Predictions of a model fitted to DFT for possibly hypothetical materials.

When monoclinic LiTaSiO5(1 0 0) surface (#14) is calculated with an ML model of the study of adsorption in HSE06 (starting from r2SCAN's structures), the HSE06 adsorption energy of H2O is -0.97 eV.